These calculated values have been blurred a little, so none is exact

compound	space group	case	theory	remark	result
GaP (gallium phosphide)	-	Vac_Ga-Vac_P associate	approximate HSE06	-	(+/2+) level relative to the valence band maximum 0.27 eV
4H-SiC	-	Ge_Si-P_Si associate	approximate HSE06	-	binding energy (Fermi energy at mid-gap, isolated defects minus complex) 0 eV
monoclinic ZrO2	P21/c	Sc on Zr's site next to interstitial F	approximate HSE06	Sc_Zr–F_i(0) can rearrange into a lower defect; the host may rearrange around Sc_Zr–F_i(0); Sc_Zr–F_i can rearrange into a lower defect	(2−/0) level relative to the valence band maximum 1.13 eV
baddeleyite-type HfO2	-	C_O-H_i associate	approximate HSE06	-	(+/3+) level relative to the valence band maximum 2.25 eV
zincblende SiGe	F-43m, cubic	C_Si-O_i associate, an ordered alloy	approximate HSE06	C_Si–O_i(0) can rearrange into a lower defect; C_Si(0) can rearrange into a lower defect	binding energy (neutral defects, isolated defects minus complex) 0.44 eV
cubic Y2O3	-	Vac_Y-H_i associate	approximate HSE06	the host may rearrange around v_Y–H_i(+2); the host may rearrange around v_Y(+1)	binding energy (Vac_Y^{+} + H_i^{+} → (Vac_Y-H_i)^{2+}, isolated defects minus complex) 1.29 eV
diamond-cubic Ge	Fd-3m	S on Ge's site next to interstitial H	approximate HSE06	-	binding energy (neutral defects, isolated defects minus complex) 1.36 eV
sinoite (Si2N2O)	-	Vac_N-Vac_Si associate	approximate HSE06	v_N–v_Si(-1) can rearrange into a lower defect; v_N–v_Si can rearrange into a lower defect; v_N can rearrange into a lower defect; the host may rearrange around v_Si(-2); v_Si can rearrange into a lower defect	binding energy (Vac_N^{+} + Vac_Si^{2-} → (Vac_N-Vac_Si)^{-}, isolated defects minus complex) 5.3 eV